Estimated by a model fitted to DFT

zinc-blende ZnTe, interstitially diffusing Ta in charge state +4
functional: ML-estimated HSE06
migration energy: 1.66 eV